- Lu2Sc4MoN8 (Imm2), (130) face: ML-r2SCAN meta-GGA surface energy per unit area 1.34 J/m²
- Nd24C2O35 (P-1), (1-22) face, from the bulk band edges: ML-HSE06 hybrid DFT (remark: 4f levels left out) IP 5.20 eV
- Bi4PdO8 (C2/m), F_{O}, Δμ at the growth limit of lowest defect ΔHf: ML-r²SCAN with HSE06 band edges (remark: further charges may be stable) formation energy (EF = Eg/2) 0.19 eV
- ZnxCd1−xSe (x = 0.375)/Al0.75Ga0.25As0.25Sb0.75 interface on a (001) GaAs0.25Sb0.75 substrate: ML-HSE06 + spin-orbit coupling (remark: this method failed a lab check) VBO (first layer − the second layer) -1.15 eV
- GaS (P63/mmc), N_{S}: ML-HSE06 hybrid DFT (remark: further charges may be stable) E(0/1-) - E_VBM 0.56 eV
- KNaTeOF6 (P21/c): ML-r2SCAN meta-GGA conduction-band effective mass 1.13 m₀
- YH2 (111) on a hexagonal Co (0001) substrate: ML-r²SCAN+rVV10 (remark: this method failed a lab check) interfacial work of separation 2.52 J/m²
- Sr3Pt2Bi4 (C2/m): ML-PBEsol + spin-orbit coupling resistivity ρ at 300 K 103 μΩ-cm
- NiFe2InS4 (I-42m): ML-r²SCAN+U and PBEsol+U ε∞ 11.1
- C9H3ClOSe2 (P21): ML-HSE06 hybrid DFT predicted VBM–CBM gap 2.46 eV
- Sr10In4Pd3Au5 (Pm): ML-r2SCAN meta-GGA shear modulus of elasticity 15.6 GPa
- CaYSc3Ta3Pd4 (Pmc21): ML-r2SCAN meta-GGA shear modulus of elasticity 35.5 GPa
- Pt3Ta on amorphous Al2O3 with 2 O/nm² between them: ML-r2SCAN meta-GGA (remark: a learned potential made the glass; this method failed a lab check) effective work function 5.03 eV
- Sn impurity in Al at T = 500 K: ML-r2SCAN meta-GGA free energy of solute segregation to grain boundaries -0.67 eV
- Ti6InTe4Rh4 (P-43m), (100) surface: ML-RPBE RPBE ΔE_ads(*N) -1.26 eV
- Cu2MgAl3AsS5 (R3m): ML-HSE06 hybrid DFT predicted VBM–CBM gap 2.04 eV
- amorphous As69Y31 oxide: ML-r2SCAN meta-GGA (remark: a learned potential made the glass) energy of formation -2.42 eV per atom
- BeP4O11 (P63cm): ML-r2SCAN meta-GGA predicted VBM–CBM gap 6.34 eV
- non-crystalline magnesium titanium aluminum oxide (Mg0.52Ti0.42Al0.06O1.45): ML-r²SCAN+rVV10 (remark: a learned potential made the glass) formation energy E_f -3.17 eV per atom
- PbZnTe2 (R-3m), (10-17) face: ML-r²SCAN+rVV10 surface energy per unit area 0.33 J/m²
- ScZr4C5 (I4/m): ML-r2SCAN meta-GGA resistivity ρ at 300 K 12.4 μΩ-cm
- La2Hf2O7 (C2/m), (110) face, from the bulk band edges: ML-HSE06 hybrid DFT IP 7.27 eV
- MgZnWO4F2 (P2/c): ML-r²SCANh (remark: without LO-TO splitting) highest phonon wavenumber at q = 0 (without LO–TO splitting) 916 1/cm
- Sr2MgN2 (I4/m): ML-r²SCAN+rVV10 shear modulus of elasticity 32.6 GPa
- ordered Ba4.375Sr0.625P2O2 (Ima2): ML-r2SCAN meta-GGA ε∞ 6.22
- Hf3Se2 (I4/mmm): ML-r²SCAN+D4 shear modulus of elasticity 46.5 GPa
- Tm2O2Se (I4/mmm): ML-r2SCAN meta-GGA compression modulus 104 GPa
- Fe2Co5Ni5 (P4/mmm): ML-r2SCAN meta-GGA compression modulus 210 GPa
- INbSe4 (2L): ML-r²SCAN+rVV10 (remark: this method failed a lab check) work of adhesion 0.282 J/m²
- interface between Zn (0001) and Pd2Si (0001) (Fe2P type): ML-r²SCAN+rVV10 (remark: this method failed a lab check) interfacial work of separation 2.10 J/m²
- non-crystalline LaAlON (29.6 at.% La, 13.3 at.% Al, 42.2 at.% O and 14.8 at.% N): ML-r²SCAN with HSE06's shift (remark: a learned potential made the glass; this method failed a lab check) predicted Tauc bandgap Eg 3.41 eV
- Ca5In4Sn (P4/mmm), (101) surface: ML-r2SCAN meta-GGA work function 3.24 eV